# Estimates from a network trained on simulations (not first-principles results)

Ba$_3$Ca$_6$Ga$_2$SnAu$_6$ (Immm) | ML-r2SCAN meta-GGA | second-order elastic constant C$_{11}$: 64 GPa